cubic BaPd2 [Fd-3m, No. 227], neutral Ba-site vacancy, barium chemical potential at its upper limit by ML-DFT (r2SCAN) => net magnetic moment change Δμ -0.01 μB